Machine-learning estimates, not calculations

- Ca(100) [Fm-3m] grown on NiSb2(101) [Pnnm]: ML-r²SCAN+rVV10 ideal work of separation (W_sep) 1.79 J/m2
- MnAs(10-10) [P63/mmc] grown on Ir(111) [Fm-3m]: ML-r²SCAN+rVV10 ideal work of separation (W_sep) 2.99 J/m2
- ScAl3(100) [Pm-3m] grown on Zr3Al3C5(0001) [P63/mmc]: ML-r²SCAN+rVV10 ideal work of separation (W_sep) 2.25 J/m2
- Pd2Si(10-10) [P-62m] grown on V3B2(100) [P4/mbm]: ML-r²SCAN+rVV10 ideal work of separation (W_sep) 4.24 J/m2
- RuB2(110) [Pmmn] grown on BaSrTi2O6(100) [I4mm] [perovskite (110)]: ML-r²SCAN+rVV10 (remark: this method failed a lab check: work of separation) ideal work of separation (W_sep) 1.94 J/m2
- Fd-3m ZrMo2(111) on P-3m1 CaCd2Sb2(0001): ML-r²SCAN+rVV10 (remark: this method failed a lab check: work of separation) ideal work of separation (W_sep) 2.61 J/m2
- Nb2AlC(0001) [P63/mmc] grown on AuZn(110) [Pm-3m]: ML-r²SCAN+rVV10 ideal work of separation (W_sep) 3.97 J/m2
- GaN(110) [F-43m] grown on YScO3(001) [Pnma]: ML-r²SCAN+rVV10 ideal work of separation (W_sep) 2.43 J/m2
- KYS2(0001) [R-3m] grown on Cs2Se3(110) [Cmc21]: ML-r²SCAN+rVV10 ideal work of separation (W_sep) 0.45 J/m2
- Mn2Au(110) [I4/mmm] grown on Zr2N2S(0001) [P63/mmc]: ML-r²SCAN+rVV10 (remark: this method failed a lab check: work of separation) ideal work of separation (W_sep) 1.79 J/m2
- Co2B(110) [I4/mcm] grown on Nb2B3(010) [Cmcm]: ML-r²SCAN+rVV10 ideal work of separation (W_sep) 5.03 J/m2
- rock salt-structured NbN(001)/Ir(111) interface: ML-r²SCAN+rVV10 (remark: this method has passed no lab check, and failed one on pairs that react) separation work 3.76 J/m2
- ScSi(111) [Cmcm] grown on Co(0001) [P63/mmc]: ML-r²SCAN+rVV10 ideal work of separation (W_sep) 3.39 J/m2
- RbI(100) [Fm-3m] grown on AlGaAs2(100) [P-4m2] [zincblende (110)]: ML-r²SCAN+rVV10 ideal work of separation (W_sep) 0.25 J/m2
- Ra(110) [Im-3m] grown on YB12(110) [Fm-3m]: ML-r²SCAN+rVV10 ideal work of separation (W_sep) 2.36 J/m2
- V2GaC(0001) [P63/mmc] grown on NbO(100) [Pm-3m]: ML-r²SCAN+rVV10 ideal work of separation (W_sep) 4.33 J/m2